Estimated by a model fitted to DFT

Task: estimate the ML-HSE06 hybrid DFT result for a pair made of potassium substituting for hafnium and a native oxygen interstitial in HfO2 (Pca2_1).
Answer: association energy for (K(Hf)–O(i))′ formed from K(Hf)′ + O(i)× (positive if bound) 1.45 eV